La2Ni3Si (R-3m)
functional: ML-r²SCAN
electrical resistivity at 300 K: 47 μΩ-cm

orthorhombic NiSi (Pnma)
functional: ML-r²SCAN
electrical resistivity at 300 K: 9.1 μΩ-cm

SmZn5 (P6/mmm)
functional: ML-r²SCAN
electrical resistivity at 300 K: 21.5 μΩ-cm

hexagonal LuFeIn (P$\bar{6}$2m)
functional: ML-PBEsol+SOC
electrical resistivity at 300 K: 89 μΩ-cm

hexagonal Ni$_{6}$PtSb$_{2}$ (P$\bar{6}$2m)
functional: ML-GGA-PBEsol
electrical resistivity at 300 K: 25.4 μΩ-cm

orthorhombic La$_{3}$Ru (Pnma)
functional: ML-r²SCAN
electrical resistivity at 300 K: 319 μΩ-cm

cubic Co$_{3}$CuSi$_{8}$ (Pm$\bar{3}$m)
functional: ML-r²SCAN
electrical resistivity at 300 K: 8.8 μΩ-cm

cubic AgMgZnAl (F$\bar{4}$3m)
functional: ML-r²SCAN
electrical resistivity at 300 K: 7.8 μΩ-cm

tetragonal TiAgAl$_{2}$ (P4/mmm)
functional: ML-r²SCAN
electrical resistivity at 300 K: 12.6 μΩ-cm

orthorhombic NSe$_{3}$ (Cmcm)
functional: ML-r²SCAN
electrical resistivity at 300 K: 33.9 μΩ-cm

V2ZnGe (Fm-3m)
functional: ML-r²SCAN
electrical resistivity at 300 K: 41.7 μΩ-cm

tetragonal ordered Si$_{1.5}$Ge$_{0.5}$Mo$_{0.75}$W$_{2.25}$ (I4/mmm)
functional: ML-r²SCAN
electrical resistivity at 300 K: 28.6 μΩ-cm

rhombohedral InSn$_{2}$Bi (R3m)
functional: ML-r²SCAN
electrical resistivity at 300 K: 22.8 μΩ-cm

cubic Li$_{2}$Mn$_{3}$Zn$_{3}$ (Pm$\bar{3}$m)
functional: ML-r²SCAN
electrical resistivity at 300 K: 25.4 μΩ-cm

trigonal SmTl$_{2}$Bi$_{3}$ (P$\bar{3}$m1)
functional: ML-r²SCAN
electrical resistivity at 300 K: 75 μΩ-cm

rhombohedral Rh$_{2}$CH (R$\bar{3}$m)
functional: ML-r²SCAN
electrical resistivity at 300 K: 9.1 μΩ-cm

monoclinic Sr$_{6}$Ca$_{3}$Mg$_{3}$Sb$_{4}$N$_{2}$ (C2/m)
functional: ML-r²SCAN
electrical resistivity at 300 K: 74 μΩ-cm

monoclinic MgNb$_{4}$Se$_{8}$ (C2/m)
functional: ML-r²SCAN
electrical resistivity at 300 K: 185 μΩ-cm

cubic TmCd (Pm$\bar{3}$m)
functional: ML-r²SCAN
electrical resistivity at 300 K: 20.0 μΩ-cm

trigonal U$_{2}$PN$_{2}$ (P$\bar{3}$m1)
functional: ML-r²SCAN
electrical resistivity at 300 K: 78 μΩ-cm

triclinic Ti$_{2}$Mo$_{13}$ (P$\bar{1}$)
functional: ML-r²SCAN
electrical resistivity at 300 K: 8.6 μΩ-cm

GeRuO4 (Cmmm)
functional: ML-r²SCAN
electrical resistivity at 300 K: 34.8 μΩ-cm

tetragonal Ca$_{2}$YMg$_{3}$ (P4/mmm)
functional: ML-r²SCAN
electrical resistivity at 300 K: 20.4 μΩ-cm

YFeNi2Ge2 (P-3m1)
functional: ML-r²SCAN
electrical resistivity at 300 K: 36.3 μΩ-cm